Learned estimates of DFT results (not calculations):

compound & space group & functional & result \\
\hline
orthorhombic BaCu$_{2}$S$_{4}$Zr(130) surface & I222 & ML-r²SCAN & surface energy γ 0.32 J m-2 \\
YIr deposited on ZnTe(001) & - & ML-r²SCAN & specific interface energy γ$_{i}$ -0.22 J m-2 \\
tetragonal AlNbO$_{4}$ & I$\bar{4}$ & ML-r²SCAN & predicted band gap E$_{g}$ 5.30 eV \\
monoclinic Am$_{2}$S$_{11}$TiTl$_{2}$W(11$\bar{1}$) surface & C2/c & ML-r²SCAN & IP 5.43 eV \\